Estimates, from a fitted model

For each compound: ML-estimated atomic volume Ω [Å³ per atom]; ML-estimated thermal conductivity [W/mK]; ML-estimated Debye temperature [K]; ML-estimated bulk modulus [GPa]; ML-estimated melting point [K]
In3Ta3ScMg6N13 | 11.59 4.5 532 173 1977
AuBi4Y3 | 27.8 13 185 66 1420
Rh2VKO8 | 14.50 3.0 298 47.3 1083
CsC2N6.8Br0.2O6 | 14.90 1.5 204 14.3 431
Mn2Ta11Se8 | 19.21 4.1 229 84 1838
Co15Te12Cl10O34 | 15.54 2.0 292 48.5 1107
Ca4Cl10K4O (C2/c) | 26.7 1.5 261 26.6 1029
Nd8H7IO2 | 18.38 6.1 270 67 1485
K2H16PdC6O4Cl4 | 12.15 1.6 250 12.2 440
Ce3P22 | 19.90 3.9 351 51 1215
Fe2H13C6N7OCl5 | 12.86 2.0 270 15.6 503
Er2ZnCl2Se3 | 25.2 1.3 207 42.2 1306
Lu2Ta | 24.9 15 195 73 1925
ZnBa2SO6 | 14.24 2.0 347 86 1474
CuBi(PTe3)2 (R-3) | 29.7 1.2 159 30.0 738
GaMgGeH | 16.70 4.9 348 51 739